# Surrogate-model predictions for known or invented materials

formula & symmetry & theory & shear modulus [GPa] \\
\hline
CrW$_2$Te$_2$Se$_4$ & Pnma, orthorhombic & ML-r2SCAN+rVV10 & 27.3 \\